Properties predicted by machine learning for real and hypothetical materials (not simulated directly).

With ML-r2SCAN+rVV10 with HSE06 band edges, we obtain for the Ga2O3(01-12) (R-3c)/RbTbSe2(10-14) (R-3m) heterojunction (remark: 4f levels left out) a valence offset (film less substrate) of -2.6 eV.